Surrogate-model predictions

formula	theory	remark	work of separation [J m⁻²]
CaSnO3(100) (Pnma) with a Mg2Si(110) (Fm-3m) overlayer	ML-r²SCAN+rVV10	-	1.98
Fm-3m NdTe(100) on P4/nmm PbBrF(001)	ML-r²SCAN+rVV10	this method failed a lab check: work of separation	0.41
Cmce Ga(100) on P-3m1 CaMg2As2(0001)	ML-r²SCAN+rVV10	this method failed a lab check: work of separation	1.01
Fm-3m YP(100) on I4/mmm In(110)	ML-r²SCAN+rVV10	-	0.81
CuZn(110)/CrB-structured YSi(010) stack	ML-r²SCAN+rVV10	this method has passed no lab check, and failed one on pairs that react	2.18
NdGa2(0001) (P6/mmm) with a TiRu(111) (Pm-3m) overlayer	ML-r²SCAN+rVV10	-	4.33
BaAgP(10-12) (P63/mmc) with a TaB(001) (Cmcm) overlayer	ML-r²SCAN+rVV10	this method failed a lab check: work of separation	2.22
TiSi2(010) (Cmcm) with an Ag(110) (Fm-3m) overlayer	ML-r²SCAN+rVV10	-	2.05
Ibam V6Si5(110) on R-3m CuAlO2(11-20)	ML-r²SCAN+rVV10	this method failed a lab check: work of separation	1.3
CoAl(110) on Zr-ended SrZrO3(010) (orthorhombic perovskite structure)	ML-r²SCAN+rVV10	this method failed a lab check: a work of adhesion's change between two substrates	1.32
Al4C3(0001) (R-3m) with a Nb3B2(110) (P4/mbm) overlayer	ML-r²SCAN+rVV10	this method failed a lab check: work of separation	2.82
BaHI(001) (P4/nmm) with a ZnF2(100) (P42/mnm) overlayer	ML-r²SCAN+rVV10	-	0.56